Output of a DFT surrogate for real and hypothetical materials (not calculations)

| formula | space group | method | mean sound speed [km/s] |
|---|---|---|---|
| rhombohedral Ca3HfZr2Sb6 | R-3m | ML-r2SCAN | 2.7 |
| orthorhombic Y7InAg6Au21 | Pmc21 | ML-r2SCAN | 1.7 |
| monoclinic Sr8Ba2Zn | C2/m | ML-r2SCAN | 1.6 |
| TiPd2Te6 | P-31m | ML-r2SCAN+rVV10 | 2.0 |
| cubic CeMgIr4 | F-43m | ML-r2SCAN | 2.3 |
| triclinic Cs3Zr4F19 | P-1 | ML-r2SCAN | 2.1 |
| tetragonal Sr10Al6Ge5Au3 | I4/mcm | ML-r2SCAN | 2.7 |
| orthorhombic La2Nb3SbO6 | Immm | ML-r2SCAN | 3.5 |
| cubic Tc3Zn3N | Fd-3m | ML-r2SCAN | 3.7 |
| orthorhombic Ca3Gd3PdAu5 | Pmm2 | ML-r2SCAN | 1.7 |
| Ba3SrO4 | Cmmm | ML-r2SCAN | 2.9 |
| triclinic Ga3FeSi2Sn2O12 | P1 | ML-r2SCAN+U | 3.2 |
| monoclinic TaGaReW2 | Cm | ML-r2SCAN | 3.0 |
| tetragonal AlPd4 | I4/m | ML-r2SCAN | 2.5 |
| hexagonal Y10NiAl3 | P63/mmc | ML-r2SCAN | 2.8 |
| Ag4Te | I4/m | ML-r2SCAN | 1.5 |
| Na3Si4AgSb4S16 | P4/mmm | ML-r2SCAN | 2.3 |
| orthorhombic Sr3MgSn2 | Ibam | ML-r2SCAN | 2.3 |
| monoclinic KSr(CO3)2 | C2/c | ML-r2SCAN | 2.7 |
| orthorhombic SrNi2Sc2 | Cmcm | ML-r2SCAN | 2.4 |
| orthorhombic Sc3Al6Si2Pt4 | Pmmm | ML-r2SCAN | 3.3 |
| tetragonal LaRuPdSn2 | I-4m2 | ML-r2SCAN | 2.4 |
| orthorhombic CdBeS2 | Pmc21 | ML-r2SCAN | 3.3 |
| Rb2Ga2Si3O10 | Fdd2 | ML-r2SCAN | 2.9 |